Estimated by a model fitted to DFT

surrogate r²SCAN+rVV10 gives Cmcm InI (010) covered by I4/mmm Y$_2$BiO$_2$ (001) (remark: this method failed a lab check: work of separation) a work of interfacial separation of 1.5 J/m2.
surrogate r²SCAN+rVV10 gives P6$_3$/mmc WS$_2$ (0001) covered by Pa$\bar{3}$ CuS$_2$ (110) (remark: this method failed a lab check: work of separation) a work of interfacial separation of 0.3 J/m2.
surrogate r²SCAN+rVV10 gives I4/mcm Zr$_2$Ni (110) covered by Fm$\bar{3}$m Co$_2$MnSi (111) a work of interfacial separation of 4.6 J/m2.
surrogate r²SCAN+rVV10 gives P6$_3$mc CdS (0001)B covered by R$\bar{3}$m RbSmSe$_2$ (0001) a work of interfacial separation of 0.6 J/m2.
surrogate r²SCAN+rVV10 gives P213 PdGa(111) on P63/mmc ScAl3C3(0001) (remark: this method failed a lab check: work of separation) a work of interfacial separation of 3.1 J/m2.
surrogate r²SCAN+rVV10 predicts that Pm-3m SrMg(100) on F-43m CdTe(100) (remark: this method failed a lab check: work of separation) has a work of interfacial separation of 1.4 J/m2.
surrogate r²SCAN+rVV10 predicts that Pm$\bar{3}$m PbTiO$_3$ (100) covered by I4$_1$/amd In$_2$S$_3$ (001) has a work of interfacial separation of 0.9 J/m2.
surrogate r²SCAN+rVV10 predicts that P$\bar{3}$m1 PtS$_2$ (0001) covered by Fm$\bar{3}$m HfO$_2$ (111) has a work of interfacial separation of 0.6 J/m2.